ZrAlBON glass (22.9 at.% Zr, 8.8 at.% Al, 6.5 at.% B, 48.2 at.% O and 13.6 at.% N) / ML-r²SCAN with HSE06's shift (remark: a learned potential made the glass; this method failed a lab check) / predicted Tauc gap 3.89 eV